Estimated by a model fitted to DFT

crystal & method & remark & work of separation [J/m2] \\
\hline
NbGa3(112) [I4/mmm]/CdS(100) [F-43m] & surrogate r2SCAN+rVV10 & this method failed a lab check: work of separation & 1.4 \\